ML-r2SCAN+rVV10 predicts that amorphous Zr₀.₆₄Al₀.₁₇Hf₀.₁₄La₀.₀₅OxNy (N/(N+O) = 0.25) (remark: a learned potential made the glass) has a dens. of 5.91 g/cm³.
ML-r2SCAN+rVV10 predicts that amorphous Sn69Mg13Bi11Zn7 oxide (remark: a learned potential made the glass) has a dens. of 6.47 g/cm³.
ML-r2SCAN+rVV10 predicts that 61Al2O3–39P2O5 glass (mol%) (remark: a learned potential made the glass) has a dens. of 2.71 g/cm³.
ML-r2SCAN+rVV10 gives In31As13Sb56 glass (remark: a learned potential made the glass) a dens. of 6.30 g/cm³.
ML-r2SCAN+rVV10 predicts that 42.9In2O3–37.1GeO2–20ZnO glass (mol%) (remark: a learned potential made the glass) has a dens. of 6.12 g/cm³.
ML-r2SCAN+rVV10 predicts that Ge20Sb42Te18Se20 glass (remark: a learned potential made the glass) has a dens. of 5.59 g/cm³.
ML-DFT (r2SCAN) gives amorphous Co64Si24P12 (remark: a learned potential made the glass) a dens. of 7.32 g/cm³.
ML-r2SCAN+rVV10 gives 94B2O3–6La2O3 glass (mol%) (remark: a learned potential made the glass) a dens. of 2.31 g/cm³.